Task: estimate the ML-HSE06 + spin-orbit coupling result for the junction between In₀.₇₅Al₀.₂₅As₀.₈₇₅Sb₀.₁₂₅ and Ga₀.₁₂₅In₀.₈₇₅As (substrate: In₀.₁₂₅Al₀.₈₇₅Sb(001)) (remark: this method failed a lab check).
Answer: valence band lineup (In₀.₇₅Al₀.₂₅As₀.₈₇₅Sb₀.₁₂₅ measured from In₀.₈₇₅Ga₀.₁₂₅As) -0.01 eV

Q: What does ML-r2SCAN+rVV10 give for HfTe (0001) in P6̄m2, No. 187?
A: The surface energy per unit area is 1.38 J m-2.

Q: What does ML-r2SCAN+rVV10 give for rhombohedral IrF₃ (011̄2) with a cubic CsH (100) overlayer (remark: this method failed a lab check)?
A: The ideal work of separation (W_sep) is 1.14 J m-2.

Task: estimate the ML-DFT-r2SCAN result for Ca₉ZrCd₃O₂₆ in Pccn, No. 56.
Answer: predicted energy gap 3.03 eV

Q: What does ML-DD-RSH-CAM give for S on Cd's site in Cd7Ga14SeS28 in P-1 (remark: further charges may be stable)?
A: The transition level ε(1+/0) measured from the VBM is 0.73 eV.

Q: What does ML-DFT-r2SCAN give for the interface between Sn₃Pt and Al₂O₃, interfacial oxygen 4.5 nm⁻² (remark: a learned potential made the glass)?
A: The work of adhesion W_ad for rigid separation is 2.12 J m-2.

Task: estimate the ML-r2SCAN+rVV10 result for K2AgInAs2 in Ibam (temperature: 300).
Answer: direction-averaged phonon thermal conductivity of the isotopically pure crystal at 300 K from the Boltzmann transport equation with r2SCAN 0.92 W/(m·K)

Q: What does ML-r2SCAN+rVV10 give for the Fe₂Te₂Se homobilayer (remark: this method failed a lab check)?
A: The work of adhesion (W_ad) is 0.341 J m-2.

Task: estimate the ML-r2SCAN+rVV10 with HSE06 band edges result for erbium incorporated on the lanthanum sublattice in SrLaAsSe in R3m, No. 160 (in the growth that favours it most) (remark: further charges may be stable).
Answer: formation energy ΔE_f with the Fermi level at the center of the bandgap 0.24 eV

Task: estimate the ML-DFT-r2SCAN result for nitrogen in gold at 500 K.
Answer: segregation free energy at grain boundaries (ΔF_seg) -0.35 eV

Q: What does ML-DFT-r2SCAN give for CsMn₃V₂CO₁₁ in C2, No. 5?
A: The ε_s is 9.1.

Q: What does ML-DFT-r2SCAN give for NaMgBr₂Cl (021) in Pnma, No. 62 (from the bulk band edges)?
A: The VBM depth below vacuum is 7.47 eV.

Q: What does ML-DFT-r2SCAN give for Li₄Mg₃Si₂N₆ in C2/m, No. 12?
A: The high-frequency dielectric constant ε_∞ (r2SCAN) is 4.19.

Task: estimate the ML-DFT-r2SCAN result for the amorphous SiO₂/HfO₂ interface modified by an oxide layer of 75 at.% Sc and 25 at.% Mg on a cation basis (remark: a learned potential made the glass; this method failed a lab check; the HfO2 is largely crystalline).
Answer: threshold voltage shift -0.185 V

Q: What does ML-r2SCAN+rVV10 with HSE06 band edges give for the Ir (100)–1L-MoSe₂ interface (remark: this method failed a lab check)?
A: The n-type Schottky barrier is 0.93 eV.

Q: What does ML-r2SCAN+rVV10 give for CoRhBi (101̄1) in R3̄c, No. 167?
A: The work function Φ is 4.26 eV.